Surrogate-model predictions:

formula & symmetry & case & theory & remark & result \\
\hline
Ta2MnSnSe3S & Cm & - & ML-r²SCAN & - & estimated band-gap energy 0.00 eV \\
Mn2PtSn & P4/mmm & - & ML-r²SCAN & - & estimated band-gap energy 0.00 eV \\
SrLa2MnO6 & C2 & - & ML-r²SCAN+U & - & shear modulus 57 GPa \\
AgP15 & P-1 & Ir_P defect & an ML model of the study of a defect (r²SCAN+rVV10, against HSE06's band edges) & further charges may be stable & ΔH_f of the defect at E_F = E_VBM + E_g/2 in its most favorable growth limit 3.36 eV \\
InS & P42/mmc & O on S's site, in the growth that favours it most & ML-r²SCAN with HSE06 band edges & further charges may be stable & E_form (E_F at midgap) 0.63 eV \\
Y2FeRuC2 & P2_1 & - & ML-r²SCAN & - & heat of formation -0.29 eV per atom \\
RuAl(110)/Mo5Si3(101) & - & - & ML-r²SCAN+rVV10 & this method failed a lab check & separation work 4.30 J/m² \\
La2ZnTiO6 & R-3 & - & ML-r²SCAN & without LO-TO splitting & top zone-centre optical mode 708 cm-1 \\
LaNbO4 & I41/a & Hf on O's site & ML-r²SCAN with HSE06 band edges & further charges may be stable & (0/1-) thermodynamic transition level above the valence band edge 4.46 eV \\
amorphous HfTiMgOxNy (Hf:Ti:Mg = 79:15:6, O:N = 56:44) & - & - & ML-r²SCAN+rVV10 & a learned potential made the glass & energy of formation ΔE_f -2.75 eV per atom \\
Ag(001) on BaWO4(101) (scheelite structure) & - & - & ML-r²SCAN+rVV10 & this method failed a lab check & separation work 0.44 J/m² \\
amorphous Si0.63Na0.2Zr0.1Ti0.07O1.7 & - & - & ML-r²SCAN+rVV10 & a learned potential made the glass & mass density (ρ) 2.66 g/cm3 \\
cubic PbS(100)/rhombohedral RbSmO2(0001) interface & - & - & ML-r²SCAN+rVV10 with HSE06 band edges & 4f levels left out & valence band discontinuity ΔE_v (positive if higher in PbS) -0.45 eV \\
La2AuAlTe5 & Cmc21 & - & ML-HSE & - & estimated band-gap energy 0.91 eV \\
Li3Gd2Ni5Au4O19 & P1 & Gd and Au on each other's sites, charge: 0 & ML-r²SCAN & - & formation energy of a close antisite pair 2.34 eV \\
amorphous Al2O3 covered by crystalline CuRu, interfacial oxygen 2 nm⁻² & - & - & ML-r²SCAN & a learned potential made the glass; this method failed a lab check & eWF 5.10 eV \\